Surrogate-model predictions

| formula | method | remark | work of interfacial separation [J/m^2] |
|---|---|---|---|
| tetragonal Hf₃Si₂(110) on rhombohedral CaMgC₂O₆(10-14) | ML-r²SCAN+rVV10 | this method failed a lab check: work of separation | 1.19 |
| P63/mmc CuS(0001) on P4/mmm TaRu(110) | ML-r²SCAN+rVV10 | - | 3.01 |
| cubic SrMg(111) on fcc Pt(100) | ML-r²SCAN+rVV10 | - | 4.14 |
| Pnma Ir3Si4(100) on Pm-3m SrMnO3(100) | ML-r²SCAN+rVV10 | this method failed a lab check: work of separation | 3.06 |
| bcc Mo(110) on cubic BP(100) | ML-r²SCAN+rVV10 | this method failed a lab check: work of separation | 4.23 |
| Fm-3m YB12(100) on P4/nmm SnO(001) | ML-r²SCAN+rVV10 | this method failed a lab check: work of separation | 1.27 |
| fcc Au(110) on rhombohedral CsGeI₃(11-20) | ML-r²SCAN+rVV10 | this method failed a lab check: work of separation | 0.63 |
| Heusler Co₂FeSi(111) on cubic BeS(100) | ML-r²SCAN+rVV10 | this method failed a lab check: work of separation | 2 |